Machine-learning estimates, not calculations

| Formula | Symmetry | Case | Method | Remark | Result |
|---|---|---|---|---|---|
| Ge | - | oxygen at an interstitial site neighboring vanadium at an interstitial site | surrogate HSE | - | pair binding energy for neutral pair from neutral constituents (energy released on pairing) 0.59 eV |
| HfO2 | P21/c | Re migration by the vacancy mechanism, monoclinic, on Hf's site, paired with a vacancy of Hf, charge -1 | surrogate r²SCAN | - | migration barrier 3.38 eV |
| garnet Y3Al5O12 | #230 | interstitial carbon diffusion, q = +4 | ML-r²SCAN | - | migration barrier 1.64 eV |
| C | #227 | substitutional phosphorus dopant neighboring vanadium at an interstitial site | estimated HSE | - | pair binding energy for neutral pair from neutral constituents (energy released on pairing) 2.96 eV |
| tetragonal SrTiO3 | #140 | interstitial germanium diffusion, q = 0 | ML-predicted r²SCAN | - | migration barrier 0.99 eV |
| cubic Sc2O3 | - | substitutional fluorine impurity at the oxygen site neighboring sodium at an interstitial site | surrogate HSE | shallow levels aren't counted | (2-/0) thermodynamic transition level below the conduction band edge 0.06 eV |
| gallium arsenide GaAs | - | substitutional lutetium impurity at the gallium site neighboring a substitutional oxygen impurity at the arsenic site | surrogate HSE | shallow levels aren't counted | (-/+) thermodynamic transition level above the valence band edge 0.88 eV |
| α-SnO | P4/nmm | La on Sn's site next to Na on Sn's site | estimated HSE | - | pair binding energy for La_Sn (q = -1) + Na_Sn (q = -1) → (La_Sn-Na_Sn) (q = -2) (energy released on pairing) -0.11 eV |
| anatase TiO2 | - | substitutional nitrogen impurity at the oxygen site neighboring sodium at an interstitial site | ML-HSE | - | pair binding energy for N_O (q = -1) + Na_i (q = +1) → (N_O-Na_i) (q = 0) (energy released on pairing) 0.06 eV |
| h-BN | #194 | substitutional carbon impurity at the boron site neighboring a substitutional potassium impurity at the boron site | ML-estimated HSE | - | pair binding energy for neutral pair from neutral constituents (energy released on pairing) 3.78 eV |
| beta-Ga2O3 | C2/m | vacancy of Ga next to interstitial Cr | ML-HSE | - | pair binding energy for Fermi level at the host's own trapped hole's level (energy released on pairing) 1.91 eV |
| hcp Ti | #194 | vacancy-mediated sulfur diffusion on the titanium sublattice | estimated r²SCAN | - | migration barrier 1.02 eV |
| aluminum nitride AlN | - | interstitial vanadium diffusion, q = +1 | estimated r²SCAN | - | migration barrier 2.41 eV |
| MgO | Fm-3m | Y on Mg's site next to interstitial H | surrogate HSE | shallow levels aren't counted | (0/2+) thermodynamic transition level above the valence band edge 4.11 eV |
| α-Al2O3 | - | substitutional sulfur impurity at the oxygen site neighboring hydrogen at an interstitial site | ML-estimated HSE | shallow levels aren't counted | (+/3+) thermodynamic transition level above the valence band edge 1.11 eV |
| copper oxide Cu2O | #224 | substitutional aluminum impurity at the copper site neighboring a substitutional arsenic impurity at the copper site | ML-HSE | - | pair binding energy for EF = Ev + Eg/2 (energy released on pairing) 0.22 eV |